Estimates from a network trained on simulations for real and hypothetical materials (not simulated directly).

| crystal | symmetry | theory | remark | estimated minimum vertical gap between the valence and conduction bands [eV] |
|---|---|---|---|---|
| KO2Sc | Pna21, no. 33 | ML-HSE06 hybrid DFT | - | 5.37 |
| PaScSe4 | C2/m, no. 12 | ML-r2SCAN0 | - | 2.55 |
| HoBi2O4F | P4/mmm | ML-HSE06 hybrid DFT | 4f levels left out | 2.77 |
| strontium selenate | Cmce, no. 64 | ML-GW (G₀W₀@r2SCAN) | - | 7.48 |
| Bi4RbSe7 | C2/m, no. 12 | ML-HSE06 hybrid DFT | - | 1.11 |
| apatite-type Ba5FMn3O12 | - | ML-HSE06 hybrid DFT | - | 3.66 |
| F2MoSe | P31m, no. 157 | ML-r2SCAN+U+rVV10 | - | 1.71 |
| F4Li3Na | Pm-3m, no. 221 | ML-HSE06 hybrid DFT | - | 9.52 |
| Ba4Pr3F17 | P1 | ML-r2SCAN meta-GGA | 4f levels left out | 7.38 |
| Ag2O5Se2 | Ima2, no. 46 | ML-HSE06 hybrid DFT | - | 3.27 |
| BiIMgSr | P-3m1, no. 164 | ML-optB88-vdW | - | 1.35 |
| Nd8Cd4Sn3GeO24 | P21 | ML-r2SCAN meta-GGA | 4f levels left out | 3.00 |
| Fe2LiNaO12Ti4 | C2, no. 5 | ML-HSE06 hybrid DFT | - | 3.90 |
| As2CrRbS7 | P21/c, no. 14 | ML-r2SCAN+U | - | 2.05 |
| GeMg4Si | P4/mmm, no. 123 | ML-r2SCAN meta-GGA | - | 0.67 |
| Al5(BO3)2F9 | C2/c | ML-r2SCAN meta-GGA | - | 7.21 |